Estimated by a model fitted to DFT

We ran estimated HSE06 on Ba on interstitial sites with charge +2 in ZnSe (zinc-blende) and found that its activation energy for migration is 1.15 eV.

When vacancy-mediated arsenic diffusion in W in Im-3m (bcc, on W's site, paired with a vacancy of W) is calculated with ML-predicted r2SCAN, the migration barrier is 2.13 eV.